Machine-learning estimates, not calculations

formula  system  method  result
sapphire (Al2O3)  Ge on Al's site next to Nb on Al's site  ML-estimated HSE06  equilibrium binding energy at the valence band's top -0.81 eV
4H-CSi  defect pair of a vanadium-for-Si substitution and a Ti-for-Si substitution  ML-hybrid DFT (HSE06)  E_bind (positive = bound) for neutral pair from neutral constituents 0.21 eV